Estimates, from a fitted model

Columns: ML-estimated formation enthalpy [eV/atom]; ML-estimated Debye temperature Θ_D [K]
Rh3F5 = -1.32 301
ZrCuS₃ = -1.24 273
NbGa2 = -0.32 390
BrF₂O₂Rb = -1.16 184
ClH₂NO₃ (P2₁/c, monoclinic) = -0.31 247
HfSb = -0.73 254
MgCs₆ = 0.01 47.3
Li₁₆.₄₂Si₃.₈B₀.₂ = -0.23 496
NaIF₄ = -1.95 207
LuI₂ = -1.33 127
AlO = -2.82 656
DyGaSe₃ = -1.43 218
Ga₆O₂₉P₅Ta₃ = -2.57 393
Rb4NdAgWCl12 = -1.89 167
VGaFe₃Pt₃ = -0.36 300
Sm₂Zr₃CdF₂₀ = -3.92 309